{"compound": "Cs2O", "space_group": "No. 194", "method": "ML-HSE06", "predicted direct band gap [eV]": 3.00}
{"compound": "BiF3", "space_group": "No. 176", "method": "ML-rev-vdW-DF2", "predicted direct band gap [eV]": 5.20}
{"compound": "HfRb2Si3O9", "space_group": "No. 176", "method": "ML-r²SCAN", "predicted direct band gap [eV]": 5.70}
{"compound": "SnTeO4", "space_group": "No. 140", "method": "ML-r2SCAN+rVV10", "predicted direct band gap [eV]": 1.94}
{"compound": "CdTlFr3Cl6", "space_group": "No. 167", "method": "ML-r2SCAN+rVV10", "predicted direct band gap [eV]": 4.02}
{"compound": "AgTbTe2", "space_group": "No. 113", "method": "ML-r2SCAN+rVV10", "remark": "4f levels left out", "predicted direct band gap [eV]": 1.16}
{"compound": "C18H15ClF3AlO", "space_group": "No. 1", "method": "ML-r2SCAN+rVV10", "predicted direct band gap [eV]": 2.90}
{"compound": "Li3VO4", "space_group": "Pna21", "method": "ML-HSEsol", "predicted direct band gap [eV]": 5.83}